ML-DFT-r2SCAN gives Ag2Pb2MgO6 (C2/m, No. 12) a valence-band separation E_v1 − E_v2 of 0.208 eV.
ML-DFT-r2SCAN gives MgSb (Pm-3m, No. 221) a crystal binding energy relative to isolated atoms of 2.32 eV per atom.